ML-DFT (r2SCAN) gives the interface between Pb₃Rh and amorphous Al₂O₃ (remark: a learned potential made the glass) an unrelaxed work of separation of 0.22 J/m².

ML-DFT (r2SCAN) gives the Rb₂MgI₄ (100) surface (P2₁/m) an ionization potential (IP) of 5.99 eV.

ML-hybrid DFT (HSE06) gives Li₂CrO₂F (P3̄m1) a predicted E_gap of 5.08 eV.

ML-r²SCAN+rVV10 predicts that a-SiTiGaGeOx (Si:Ti:Ga:Ge = 35:29:18:18) (remark: a learned potential made the glass) has a volumetric mass density of 3.28 g cm⁻³.

ML-DFT (r2SCAN) gives MgNb₂O₆ (C2/m) an ion-clamped dielectric constant (r²SCAN) of 4.22.

ML-r²SCAN+rVV10 gives Cs₃GaCuSe₁₄ (Ibca) (temp. 300 K) a phonon thermal conductivity of the isotopically pure crystal of 0.33 W/(m·K).

ML-hybrid DFT (HSE06) gives a-Si–As–S (13 at.% Si, 35 at.% As and 52 at.% S) (remark: a learned potential made the glass) a predicted Eg excluding tail states of 2.73 eV.

ML-DFT (r2SCAN) predicts that CsMn(SeO4)2 (Cm) (at 300 K) has a phonon thermal conductivity of the isotopically pure crystal of 0.98 W/(m·K).

ML-DFT (r2SCAN) gives a neutral P vacancy in Zn2HfSiP4 (I-4) (P-rich) a defect formation enthalpy ΔHf of 2.81 eV.

ML-hybrid DFT (HSE06) predicts that erniggliite (Tl₂SnAs₂S₆) has a predicted E_gap of 1.59 eV.

ML-DFT (r2SCAN) gives C₁₀H₁₃NOS (P1̄) an isotope-pure κph at T = 300 K, averaged over directions (BTE, r2SCAN) of 1.50 W/(m·K).

ML-r²SCAN+rVV10 predicts that amorphous Si44N37Ca11Al8 oxide (remark: a learned potential made the glass) has a volumetric mass density of 2.79 g cm⁻³.